| Compound | Space group | System | Functional | Remark | Result |
|---|---|---|---|---|---|
| Sc7NbCo3I3O28 | Imm2, #44 | - | ML-r2SCAN shifted to the HSE06 gap | - | refractive index at long wavelengths 2.13 |
| Sr2Ni12As7 | P-6 | - | ML-DFT-r2SCAN | - | states at Fermi level with spin-orbit coupling 0.70 per eV per atom |
| Sc3Au4As4 | Immm, #71 | - | ML-DFT-r2SCAN | - | interband ε2 (0.5 eV) 30.8 |
| MgCu4Zn5 | C2/m, #12 | - | ML-DFT-r2SCAN | - | states at the Fermi level 0.252 per eV per atom |
| PtCoNi2 | I4/mmm, #139 | - | ML-DFT-r2SCAN | - | size of the spin polarisation at Fermi level 69.4 % |
| LaNiCuRhSn | P6_3mc, #186 | - | ML-DFT-r2SCAN | - | elastic constant (C13) 82 GPa |
| CoIrCuSi | F-43m, #216 | - | ML-DFT-r2SCAN | - | interband ε2 (1.25 eV) 33.9 |
| Cu2Si2O5 | I422, #97 | - | ML-r2SCAN+U shifted to the HSE06 gap | - | onset of direct absorption at 1 per μm 4.03 eV |
| Ti2O3S | P-3m1, #164 | - | ML-r2SCAN+rVV10 | - | elastic constant (C13) 52 GPa |
| Sr6PbO8 | Fm-3m, #225 | neutral V_O center | ML-DFT-r2SCAN | - | change of the net moment by a vacancy 0.003 μB |
| Na4Bi3InS8 | R-3m, #166 | Sr_Bi center, at the allowed chemical potentials that minimize its formation energy | ML-r2SCAN with HSE06 band edges | further charges may be stable | formation energy with Fermi level at valence band top (charge 0) 1.03 eV |
| TiOsB | P-62m, #189 | - | ML-DFT-r2SCAN | - | colour CIELAB (L*) 79.4 |
| Y5PTe5 | C2/m | - | ML-r2SCAN+rVV10 | - | states at Fermi level 0.326 per eV per atom |
| OsF4 (osmium tetrafluoride) | I-43m, #217 | - | ML-r2SCAN+rVV10 | - | widest phonon gap 137 cm-1 |
| LaCr2Al20 | Fd-3m | - | ML-DFT-r2SCAN | - | interband ε2 (2 eV) 27.7 |
| LiTiPtCa | F-43m, #216 | - | ML-DFT-r2SCAN | - | interband ε2 (1.5 eV) 21.8 |